Task: estimate the ML-r2SCAN meta-GGA result for amorphous 75.5TeO2·18.1HfO2·6.4Al2O3 (remark: a learned potential made the glass).
Answer: εs 17

Task: estimate the ML-r2SCAN meta-GGA result for In5Te6 in #15.
Answer: elastic shear modulus 18 GPa

Q: What does ML-HSE06 + spin-orbit coupling give for the junction between In0.8125Al0.1875P0.8125Sb0.1875 and Al0.875Ga0.125As0.1875Sb0.8125 on GaSb(001) (remark: this method failed a lab check)?
A: The valence band offset of In0.8125Al0.1875P0.8125Sb0.1875 with respect to Al0.875Ga0.125As0.1875Sb0.8125 is -0.2 eV.

Task: estimate the ML-r2SCAN+rVV10 result for orthorhombic ScSi(001)/tetragonal Nb5Si3(100) (remark: this method failed a lab check).
Answer: ideal work of separation 3.1 J m⁻²

Q: What does ML-r2SCAN with HSE06 band edges give for a film of RuSb on SiGe(100) (remark: this method failed a lab check)?
A: The barrier height ΦBn is 0.7 eV.

Task: estimate the ML-r2SCAN+U and HSE06 result for GeCrO4 in #109.
Answer: static dielectric constant ε0 25

Task: estimate the ML-r2SCAN+U result for CaMnCo2O6 in #105 (remark: without LO-TO splitting).
Answer: maximum zone-center phonon frequency (no LO-TO splitting) 713 1/cm

Q: What does ML-r2SCAN meta-GGA give for RbAu2Ga3 in #176?
A: The elastic shear modulus is 21 GPa.

Task: estimate the ML-r2SCAN meta-GGA result for amorphous Ni23Y77 (remark: a learned potential made the glass).
Answer: per-atom formation energy -0.1 eV/atom

Task: estimate the ML-r2SCAN+U result for a (112)-oriented Mn5Si4O14 surface in #2.
Answer: ionisation energy 6.1 eV

Task: estimate the ML-r2SCAN with HSE06's shift result for a-Si35Sb20Te12Se33 (remark: a learned potential made the glass; this method failed a lab check).
Answer: predicted optical band gap Eg from the Tauc plot 1.1 eV

Task: estimate the ML-r2SCAN+rVV10 result for bilayer TiTeSe (remark: this method failed a lab check).
Answer: W_sep 0.33 J m⁻²

Q: What does ML-HSE06 hybrid DFT give for SrZnNiO3 in #12?
A: The predicted energy gap is 3.3 eV.

Task: estimate the ML-r2SCAN+rVV10 with HSE06 band edges result for Cmcm Ta3N5(023) on P2/c InNbO4(010).
Answer: valence band offset of Ta3N5 with respect to InNbO4 2.2 eV

Task: estimate the ML-r2SCAN+rVV10 with HSE06 band edges result for rock salt-type LiCl(001) covered by In(101).
Answer: barrier height ΦBn 3.6 eV

Task: estimate the ML-r2SCAN+rVV10 result for Pd(111) on Li2CO3(001) (zabuyelite structure) (remark: this method failed a lab check).
Answer: ideal work of separation 0.5 J m⁻²